Surrogate-model predictions

ML-predicted r2SCAN+rVV10 run on Sc(0001) on Sn-ended orthorhombic perovskite-type SrSnO₃(010) (remark: this method failed a lab check: a work of adhesion's change between two substrates) finished: W_sep = 5.75 J m⁻²
ML-predicted r2SCAN+rVV10 run on FeAl₃Si₂(001) [Pbcn]/MgSe(100) [Fm3̄m] (remark: this method failed a lab check: work of separation) finished: W_sep = 0.88 J m⁻²
ML-predicted r2SCAN+rVV10 run on Mg(0001) [P6₃/mmc]/NdRhO₃(100) [Pnma] (remark: this method failed a lab check: work of separation) finished: W_sep = 3.11 J m⁻²
ML-predicted r2SCAN+rVV10 run on ScNi₂(110) [Fd3̄m]/MgV₂O₆(001) [C2/m] (remark: this method failed a lab check: work of separation) finished: W_sep = 2.42 J m⁻²
ML-predicted r2SCAN+rVV10 run on ZrC(100) [Fm3̄m]/TaO₂(100) [P4₂/mnm] finished: W_sep = 1.59 J m⁻²
ML-predicted r2SCAN+rVV10 run on Co(110) [Fm3̄m]/LaAlO₃(011̄2) [R3̄c] (remark: this method failed a lab check: work of separation) finished: W_sep = 1.41 J m⁻²
ML-predicted r2SCAN+rVV10 run on Y₂BiO₂(103) [I4/mmm]/MoB(001) [I4₁/amd] finished: W_sep = 1.82 J m⁻²
ML-predicted r2SCAN+rVV10 run on Nb₅Si₃(100) [I4/mcm]/Co(101̄0) [P6₃/mmc] finished: W_sep = 3.92 J m⁻²